Source of all values: a machine-learned model estimating the named method's output, not calculations or measurements. Some random noise has been added.

Estimated binding energy (positive if they attract) (between neutral defects) for interstitial Cl next to interstitial Zn in CuAu-I ordered InGaAs2 (P-4m2, an ordered alloy) (ML-estimated HSE06): 0.90 eV.
Turning to the Pt (001)/Hf-terminated SrHfO$_{3}$ (010) (orthorhombic perovskite type) stack with 0.89 ML of Zr between the layers (remark: this method failed a lab check: a work of adhesion's change between two substrates), the ML-estimated r2SCAN+rVV10 separation energy per unit area (after relaxation, impurity kept on the side that minimizes the energy) amounts to 2.4 J/m².
Note on Au (111) on MoB (112) (α-MoB type) with 8.7e14 atoms/cm² of C trapped beneath the film (remark: this method has passed no lab check, and failed one on pairs that react): relaxed work of separation (cost per unit area of detaching the film, with the impurity on the more favourable face) with ML-estimated r2SCAN+rVV10 is 1.2 J/m².
The entry for Sn (100) deposited over Cl impurities at 7.7e14 cm⁻² on SnO (001) (litharge type) (remark: this method failed a lab check: a work of adhesion's change between two substrates) records the ML-estimated r2SCAN+rVV10 relaxed interfacial work of separation as 0.3 J/m².
With the ML-estimated r2SCAN functional, the best-site segregation energy (interface minus semiconductor interior) for the Sc interstitial at the interface that Si (110) forms with NbGe$_{2}$ (remark: an idealized interface) works out to -2.4 eV.
ML-estimated HSE06 predicts the association energy (positive means attraction) for neutral defects for a vacancy of Si next to Pt on Ge's site in zinc-blende SiGe (F-43m, an ordered alloy) to be 1.7 eV.
ML-estimated HSE06 | 1L MoTe$_{2}$ containing Sb occupying one Mo site and the Au adatom as nearest neighbours | pair binding energy (energy of the isolated neutral defects minus that of the neutral pair) | 1.3 eV
Result for the Pt (111)/TiSi-terminated Ti$_{5}$Si$_{3}$ (0001) (Mn5Si3 type) interface with F at a dose of 1.3e15 cm^-2 (remark: not checked against measurements), ML-estimated r2SCAN level, relaxed interfacial work of separation: 0.2 J/m².
This section concerns the CaGe (CrB type)/Si (001) heterointerface hosting a single Nb interstitial (remark: an idealized interface), whose segregation energy per dopant atom in ML-estimated r2SCAN is about -0.9 eV.
The value we adopt for the ML-estimated r2SCAN segregation energy per dopant atom of an interstitial Fe atom in the interfacial region of La$_{2}$O$_{3}$/Ge (001) (remark: an idealized interface; a learned potential made the glass) is -1.5 eV.
ML-estimated HSE06 puts the association energy (> 0 is attractive) for neutral pair from neutral constituents for the Te(Ge)-Auᵢ complex in diamond-cubic Ge (Fd-3m) at about 0.8 eV.
Evaluating the bulk-to-interface segregation energy for P occupying one Si site at the interface of Sb (arsenic type) on Si (001) (remark: an idealized interface) with ML-estimated r2SCAN gives -0.3 eV.
The entry for interstitial Co held at a dopant-vacancy complex of composition Sn4V in diamond cubic silicon (Fd3̄m) records the ML-estimated HSE06 trap binding energy (last interstitial only, all species neutral, positive if trapped) as 1.5 eV.
For a system consisting of Te on the Si sublattice at the junction of YGa$_{2}$ (relaxed from COD 1523117) and Si (001) (remark: an idealized interface), the ML-estimated r2SCAN segregation energy per atom (most stable interface position minus a position inside the semiconductor) is -1.8 eV.
What does ML-estimated r2SCAN give for the work of separation (relaxed, with the impurity staying on whichever surface gives the lower energy) of the Pd (111)/ZrO$_{2}$ (001) (tetragonal zirconia structure) boundary decorated with 10.3 atoms of O per square nanometre (remark: not checked against measurements)? about 0.5 J/m².
Checked the ML-estimated r2SCAN segregation energy (energy change on moving the dopant from inside the semiconductor to its most stable interface site) for N at an interstitial site where Cu meets Si (110) (remark: an idealized interface) and got -1.2 eV.
